# Estimates from a network trained on simulations for known or invented materials (not simulated directly)

| Compound | Space group | Case | Functional | Remark | Result |
|---|---|---|---|---|---|
| amorphous N63Hf19Si18 oxide | - | - | ML-r2SCAN+rVV10 | a learned potential made the glass | Young's modulus 55 GPa |
| Os2CrFe3 | P6_3/mmc, #194 | v_Cr^×, Cr-rich | ML-r²SCAN | - | ΔEf 1.9 eV |
| Ag2MgTiS4 | I-4 | - | ML-r²SCAN | - | r2SCAN high-frequency relative permittivity 6.6 |
| (0001)-oriented Th2In17 surface | R-3m, #166 | - | an ML model of the study of adsorption in HSE06+D4 (starting from r2SCAN's structures) | - | HSE06+D4 adsorption energy of sulfur -1.3 eV |
| ordered Zr0.5Ti0.5RhBi | Pm, #6 | Au_i, in the growth that favours it most | ML-r2SCAN with HSE06 band edges | further charges may be stable | defect formation energy with EF halfway between the VBM and CBM 1.9 eV |
| HfSn3O8 | Pmn2_1, #31 | temperature: 300 | ML-r²SCAN | - | average LTC at 300 K excluding isotope scattering, from r2SCAN Boltzmann transport calculations 28 W/m·K |
| Pb2Bi2O7 | Ima2, #46 | - | ML-r2SCAN, quasi-harmonic to first order | - | r²SCAN orientation-averaged coefficient of linear thermal expansion at 300 K 8 ppm/°C |
| Si33.6Mg2.1O54N10.3 glass | - | - | ML-r²SCAN | a learned potential made the glass | estimated bandgap energy with band tails included 4.0 eV |
| film of sodium selenide (110) on YAg (111) | - | - | ML-r2SCAN+rVV10 | this method failed a lab check | ideal work of separation 1.2 J/m² |
| (110)-oriented zinc blende strontium monotelluride surface | - | from the bulk band edges | ML-HSE06 | - | ionization potential 5.8 eV |
| ordered Sb2Te1.5S1.5 | Pmc2_1, #26 | one sulfur and one tellurium atom with their lattice sites swapped, charge: 0 | ML-r2SCAN+rVV10 | - | site-exchange energy for two neighboring atoms -0.1 eV |
| a-B0.7Al0.3O1.5 gate dielectric on single-layer molybdenum diselenide | - | - | ML-r2SCAN with hybrid band edges | a learned potential made the glass; this method failed a lab check | conduction band offset (B0.7Al0.3O1.5 minus MoSe2) 2.7 eV |
| boron in nickel at 750 K | - | - | ML-r²SCAN | - | intergranular segregation free energy -1.6 eV |
| (0001)-oriented CaAg2Se2 surface | P-3m1, #164 | from the bulk band edges | ML-r²SCAN | - | ionization potential 5.0 eV |
| InSi on amorphous Al2O3 | - | - | ML-r²SCAN | a learned potential made the glass; this method failed a lab check | effective metal work function 4.1 eV |
| Zr13.8Hf13.4Si8.1O52.3N12.3 glass | - | - | ML-r2SCAN+rVV10 | a learned potential made the glass | formation energy per atom (E_form) -3.1 eV per atom |
| germanium-silicon-selenium-sulfur glass (23 at.% Ge, 21 at.% Si, 14 at.% Se and 42 at.% S) | - | - | an ML model of a learned potential | - | mass per unit volume 2.7 g cm⁻³ |
| Pm-3m ScPd3(100) on Fd-3m Ge(100) | - | - | ML-r2SCAN+rVV10 with HSE06 band edges | this method failed a lab check | electron Schottky barrier 0.7 eV |
| Pb-doped GeO2 glass (14 cation % Pb) | - | - | ML-r2SCAN+rVV10 | a learned potential made the glass | Young's modulus 43 GPa |
| (041)-oriented Ca3Ga3Si2 surface | Cmcm, #63 | - | ML-r²SCAN | - | specific surface energy 0.8 J/m² |
| hafnium metal | P6_3/mmc, #194 | dilute limit of Mn doping | ML-r²SCAN | - | solution energy E_sol (elemental solute reference) 0.4 eV |
| (112)-oriented ZnSnSiO2N2 surface | P-4m2, #115 | - | ML-r²SCAN | - | ionization potential 5.9 eV |
| LaAsS3 | P21/m | - | ML-r²SCAN | - | effective mass (holes) 0.8 m0 |
| SrLa2Al2O7 | I4/mmm, #139 | Zr_La | ML-HSE06 | further charges may be stable | trap level Et − Ev (0/+1) 4.3 eV |